Output of a DFT surrogate for real and hypothetical materials.

formula, symmetry, case, method, remark, result
Sr3Ga2O6, "I4/mmm, no. 139", zinc substituting for strontium (Zn_Sr), ML-HSE06, further charges may be stable, transition level above valence band (+1/0) 0.4 eV
W0.9N0.1 glass, -, -, ML-r2SCAN, a learned potential made the glass; the modulus is about 15% above a fully relaxed glass's, Young's modulus 235 GPa
Zn0.4375Mg0.5625Te/CdS0.3125Te0.6875 on CdTe(001), -, -, ML-HSE06+SOC, this method failed a lab check, hole barrier from the first layer into the second -0.2 eV
NdYSc2O6, P42mc, -, ML-r2SCAN, without LO-TO splitting, highest zone-center phonon 688 cm⁻¹
monolayer antimonene on Cu(110), -, -, ML-r2SCAN+rVV10 with HSE06 band edges, this method failed a lab check, electron barrier 0.7 eV
Cu5Te4, "Amm2, no. 38", -, ML-r2SCAN, -, predicted band gap 0.0 eV
V2BeMgP2O12, P-1, Ag incorporated on the Be sublattice, ML-HSE06, further charges may be stable, transition level above valence band (0/-1) 1.8 eV
"GaAs/GaSb0.25As0.75 interface, coherently strained to (001)-oriented In0.75Al0.25As", -, -, ML-HSE06+SOC, this method failed a lab check, hole barrier from the first layer into the second -0.1 eV